# Predictions of a model fitted to DFT for known or invented materials (not calculations)

the amorphous SiO2/HfO2 interface modified by an oxide layer of 75 at.% Eu and 25 at.% V on a cation basis was studied in ML-DFT (r2SCAN) (remark: a learned potential made the glass; this method failed a lab check; the HfO2 is largely crystalline), where its threshold shift equals -0.337 V.
The In–Sr antisite pair in In2N4Sr3 in P21, monoclinic (charge: 0) was studied in ML-DFT (r2SCAN), where its energy to exchange two nearby atoms equals 2.14 eV.
Within ML-DFT (r2SCAN), Sc2V4Ga3Ru14C5 in P4/mmm is found to have a bulk modulus of 270 GPa.
Within an ML model of a learned potential, amorphous Ge34Al6Se60 is found to have a density of 4.30 g/cm³.
Within ML-DFT (r2SCAN), largely disordered SiPt on top of a-Al2O3 (remark: a learned potential made the glass; this method failed a lab check) is found to have an effective work function of 4.42 eV.
Within ML-DFT (r2SCAN), Co6Ge6Zr in Immm, orthorhombic is found to have a phonon-limited resistivity at 300 K of 40.0 μΩ cm.
Within ML-DFT (r2SCAN), silicon yttrium aluminum oxynitride glass (Y/(Si+Y+Al) = 0.25, Al/(Si+Y+Al) = 0.11, N/(N+O) = 0.05) (remark: a learned potential made the glass) is found to have a predicted gap with tail states of 4.24 eV.
BiNbS4 in P-31m, trigonal was studied in ML-DFT (r2SCAN), where its hole mass equals 0.56 m_e.
Within ML-r2SCAN+U, the (001) Cr3O8Rb surface in C2/m, monoclinic is found to have a surface energy of 0.26 J/m2.
Within ML-r2SCAN+rVV10 with HSE06 band edges, ML antimonene supported on Ag(111) (remark: this method failed a lab check) is found to have an electron barrier of 0.59 eV.
Within ML-r2SCAN+rVV10 with HSE06 band edges, As on Se's site in Sr2InSe4 in P-1 (in the growth that favours it most) (remark: further charges may be stable) is found to have a formation energy with Fermi level in mid gap of 1.36 eV.
silicon lanthanum aluminum oxynitride glass (La/(Si+La+Al) = 0.23, Al/(Si+La+Al) = 0.06, N/(N+O) = 0.07) was studied in ML-DFT (r2SCAN) (remark: a learned potential made the glass), where its formation energy equals -2.97 eV/atom.
Sn0.74Hf0.14Ga0.12O1.94 glass was studied in ML-r2SCAN+rVV10 (remark: a learned potential made the glass), where its Young's modulus equals 132 GPa.
Within ML-r2SCAN+rVV10, Hf0.69Si0.17Ta0.1Ti0.04O2.05 glass (remark: a learned potential made the glass) is found to have a density of 7.83 g/cm³.
Within ML-DFT (r2SCAN), the interface between PdSi and 6H-SiC(0001) is found to have an interface energy of 1.59 J/m².
Within an ML model of the study of adsorption in HSE06+D4 (starting from r2SCAN's structures), the (110) CN3Ti4 surface in Pm-3m, cubic is found to have an adsorption energy of O by HSE06+D4 of -1.08 eV.
the (01-11) Si2Ta surface in P-3m1, trigonal was studied in an ML model of the study of adsorption in HSE06+D4 (starting from r2SCAN's structures), where its adsorption energy of H by HSE06+D4 equals -0.42 eV.
HfNbTe4 in P-3m1 was studied in ML-r2SCAN+rVV10, where its shear modulus equals 22.4 GPa.
Within ML-r2SCAN+U, CaPFe3O7 in Cmme (at 300 K) is found to have an isotopically pure lattice thermal conductivity of 2.45 W/(m K).
Within ML-DFT (r2SCAN), TlAgZnSiS4 in I-4 is found to have an electronic permittivity of 6.42.
amorphous Si54Sr19Ta19Pt8 oxide was studied in ML-hybrid DFT (HSE06) (remark: a learned potential made the glass), where its predicted gap with tail states equals 4.83 eV.
AlGa2Y5 in I4/mcm, tetragonal was studied in ML-DFT (r2SCAN), where its plasma frequency equals 1.85 eV.
a Ti(0001)/LaP(100) stack was studied in ML-r2SCAN+rVV10 with HSE06 band edges (remark: this method failed a lab check), where its electron barrier equals -0.50 eV.
Within ML-DFT (r2SCAN), Ca2PtRhO6 in C2/m (at 300 K) is found to have an isotopically pure lattice thermal conductivity of 20.9 W/(m K).